{"formula": "C₁₄H₁₅NO", "sg": "#2", "xc": "ML-HSE06 hybrid DFT", "predicted band gap [eV]": 4.02}
{"formula": "CdAlPSe", "sg": "Fmmm", "xc": "ML-r2SCAN+rVV10, without spin-orbit coupling, over all directions", "electron effective mass [m0]": 0.229}
{"formula": "GaCuIrTi", "sg": "#216", "case": "(311) surface", "xc": "ML-r2SCAN meta-GGA", "surface energy per unit area [J/m2]": 1.86}
{"formula": "ZnCdAu₂", "sg": "#225", "xc": "ML-r2SCAN meta-GGA", "resistivity ρ at 300 K [μΩ·cm]": 8.6}
{"formula": "Ga₄Y₃Ge₂", "sg": "#189", "xc": "ML-r2SCAN meta-GGA", "resistivity ρ at 300 K [μΩ·cm]": 55}
{"formula": "amorphous Al₀.₆₂Si₀.₂₆Nb₀.₁₂O₁.₇₅", "xc": "ML-r2SCAN meta-GGA", "remark": "a learned potential made the glass", "low-frequency dielectric constant": 8.1}
{"formula": "Rb2Ra2O3", "sg": "C2/m", "xc": "ML-r2SCAN+rVV10", "bulk modulus [GPa]": 28.2}
{"formula": "Lu2MgMnO6", "sg": "C2/m", "xc": "ML-r2SCAN+U", "electron effective mass [m0]": 3.1}
{"formula": "WMgO₄", "sg": "#14", "case": "(102) surface, from the bulk band edges", "xc": "ML-r2SCAN meta-GGA", "E_vac − E_VBM [eV]": 7.98}
{"formula": "TaRuTe₄ bilayer", "xc": "ML-r2SCAN+rVV10", "remark": "this method failed a lab check", "W_sep [J/m2]": 0.365}
{"formula": "Ca2InAsN4", "sg": "P21/m", "xc": "ML-G0W0 with spin-orbit coupling", "predicted band gap [eV]": 2.71}
{"formula": "amorphous tantalum silicon yttrium titanium oxynitride (Si/(Ta+Si+Y+Ti) = 0.34, Y/(Ta+Si+Y+Ti) = 0.14, Ti/(Ta+Si+Y+Ti) = 0.12, N/(N+O) = 0.31)", "xc": "ML-r2SCAN meta-GGA", "remark": "a learned potential made the glass", "predicted bandgap energy with band tails included [eV]": 2.42}
{"formula": "amorphous Ti₀.₆₉La₀.₃₁O₁.₈₄₅", "xc": "ML-r2SCAN meta-GGA", "remark": "a learned potential made the glass", "low-frequency dielectric constant": 27.7}
{"formula": "amorphous Si-H-C (27 at.% H and 18 at.% C, balance Si, 2.045 g/cc)", "xc": "ML-r2SCAN+rVV10", "remark": "a learned potential made the glass", "ΔE_form [eV per atom]": 0.17}
{"formula": "Hg₂Ca₂CsBr₈", "sg": "#2", "xc": "ML-HSE06 hybrid DFT", "predicted band gap [eV]": 1.80}
{"formula": "Ag2HfGeO5", "sg": "P21/c", "case": "interstitial Ge, in the growth that favours it most", "xc": "ML-r2SCAN with HSE06 band edges", "remark": "further charges may be stable", "ΔHf (EF = E_VBM + Eg/2) [eV]": 4.08}
{"formula": "Tc₂CuTlO₈", "sg": "#12", "case": "(010) surface, from the bulk band edges", "xc": "ML-r2SCAN+U", "E_vac − E_VBM [eV]": 5.81}
{"formula": "NaZr2(AsO4)3", "sg": "R-3c", "xc": "ML-r2SCAN meta-GGA", "remark": "without LO-TO splitting", "highest Γ-point phonon frequency [1/cm]": 1017}
{"formula": "Zr₂MgN₃", "sg": "#164", "case": "(0001) surface", "xc": "ML-r2SCAN meta-GGA", "workfunction [eV]": 3.29}
{"formula": "GdSiTe₃", "sg": "#148", "case": "antisite Gd on the Te sublattice", "xc": "ML-HSE06 hybrid DFT", "remark": "further charges may be stable", "ε(1-/0) − Ev [eV]": 1.38}
{"formula": "amorphous SiO₂/HfO₂ stack with a layer of gallium oxide at a cation areal density of 10.9×10¹⁴ cm⁻²", "xc": "ML-r2SCAN meta-GGA", "remark": "a learned potential made the glass; this method failed a lab check; the HfO2 is largely crystalline", "ΔVT [V]": 0.134}
{"formula": "CdPb₁₆Ba₇Br₄₈", "sg": "#157", "xc": "ML-r2SCAN0", "predicted band gap [eV]": 4.77}
{"formula": "CaCdSe2", "sg": "Pnma", "case": "Ca and Cd on each other's sites, charge: 0", "xc": "ML-r2SCAN+rVV10", "E_f (close antisite pair) [eV]": 0.60}
{"formula": "TiAl₂MnS₆", "sg": "#146", "xc": "ML-r2SCAN+U", "shear elastic modulus [GPa]": 42.2}